Predictions of a model fitted to DFT for real and hypothetical materials (not first-principles results).

Calculations on tetragonal BiOBr(001) deposited on tetragonal AlInP2(100) [zincblende (110)] with ML-r²SCAN+rVV10 (remark: this method failed a lab check) yield a work of separation of 0.22 J/m2.

Calculations on B6AsP5(11-20) surface (No. 156) with ML-r²SCAN+rVV10 yield an E_surf of 2.05 J/m2.

With ML-r²SCAN+rVV10, we obtain for I41/amd Mo2N(001) on P4/mbm Nb3B2(110) (remark: this method failed a lab check) a work of separation of 4.39 J/m2.

Calculations on Mn7V4CuSiRh3 (No. 156) with ML-r2SCAN yield an elastic shear modulus of 71 GPa.

Calculations on ScZn2Al (No. 225) with ML-r²SCAN, quasi-harmonic to first order yield an αV/3 at 300 K (r2SCAN) of 16.5 10⁻⁶/K.

Calculations on SrIn2P2(20-21) surface (No. 194) with ML-r²SCAN+rVV10 yield an E_surf of 0.94 J/m2.

With ML-r²SCAN+rVV10, we obtain for MnSb5AtBr2O7(011) surface (No. 1) an E_vac − E_VBM of 5.37 eV.

Calculations on C14H10CuI2O5 (No. 2) with ML-r²SCAN+rVV10 yield a predicted VBM–CBM gap of 1.55 eV.